Machine-learning estimates, not calculations

Compound, Method, Remark, Work of separation [J/m²]
NbO(100)/LaS(100) interface, ML-estimated r2SCAN+rVV10, -, 2.2
ThTe(110)/Ti2N(110) interface, ML-estimated r2SCAN+rVV10, -, 2.41
ZnF2(100)/ZnO2H2(001) interface, ML-estimated r2SCAN+rVV10, -, 1.21
TaAs(001)/ScNbO4(110) interface, ML-estimated r2SCAN+rVV10, this method failed a lab check: work of separation, 1.15